Machine-learning estimates, not calculations

o-HfO<sub>2</sub> (space group Pca2<sub>1</sub>, #29), complex of a vanadium interstitial defect and Zr at the Hf position
functional: ML-predicted HSE06
E<sub>bind</sub> for Zr<sub>Hf</sub> (q = 0) + vanadium<sub>i</sub> (q = +3) -> (Zr<sub>Hf</sub>–vanadium<sub>i</sub>) (q = +3) (positive if bound): 0.07 eV